Estimates for ideal, clean interfaces

At the ML-r2SCAN+rVV10 level, an IrGe(011)/tantalum hemicarbide (0001) junction shows a work of separation of 4.3 J/m². According to ML-r2SCAN+rVV10, a SrMg2N2(0001)/silicon diselenide (010) junction has a work of separation of 0.3 J/m². At the ML-r2SCAN+rVV10 level, an yttrium tetraboride (001)/FeCo(110) junction shows a work of separation of 3.4 J/m². According to ML-r2SCAN+rVV10, P-3m1 Sc2C(01-11) on P-6m2 WC(10-10) has a work of separation of 3.6 J/m². According to ML-r2SCAN+rVV10, a calcium fluoride (111)/thallium hexachloroplatinate (111) junction has a work of separation of 0.3 J/m². According to ML-r2SCAN+rVV10, Fm-3m SnF3(110) on F-43m InP(110) has a work of separation of 0.4 J/m². According to ML-r2SCAN+rVV10, a tantalum disilicide (0001)/gold(110) junction has a work of separation of 3 J/m². At the ML-r2SCAN+rVV10 level, the interface between copper(001) and strontium hafnate (001) (orthorhombic perovskite structure) (remark: this method failed a lab check: a work of adhesion's change between two substrates) shows a work of separation of 1.2 J/m². At the ML-r2SCAN+rVV10 level, a Ti2GaN(0001)/hexagonal molybdenum disulfide (0001) junction (remark: this method failed a lab check: work of separation) shows a work of separation of 2.2 J/m². According to ML-r2SCAN+rVV10, P42/mnm CrO2(110) on Fm-3m TiC(100) has a work of separation of 3 J/m². At the ML-r2SCAN+rVV10 level, a TiRe(110)/Sr2GeSe4(100) junction (remark: this method failed a lab check: work of separation) shows a work of separation of 1.5 J/m². According to ML-r2SCAN+rVV10, Pnma Ni3B(001) on I41md NbP(001) has a work of separation of 4.8 J/m².